Machine-learning estimates, not calculations

At the estimated HSE06 hybrid DFT level, a substitutional Ag dopant complexed with a substitutional P dopant in diamond cubic Si shows an association energy for Ag_Si[0] + P_Si[+] -> (Ag_Si–P_Si)[+] (positive if bound) of 0.68 eV.
According to ML-predicted HSE06 hybrid DFT, Ga on O's site next to interstitial Ga in β-Ga2O3 (space group C2/m) has an association energy for Fermi level at the host's own trapped hole's level (positive if bound) of -2.56 eV.
According to ML-r2SCAN meta-GGA, Ti migration by the interstitial mechanism in SnO2 (space group P42/mnm) (rutile, charge +2) has a migration barrier of 1.08 eV.
According to ML-predicted HSE06 hybrid DFT, As on Si's site next to Hf on Si's site in α-quartz SiO2 (space group P3221) has an association energy for neutral pair from neutral constituents (positive if bound) of 0.35 eV.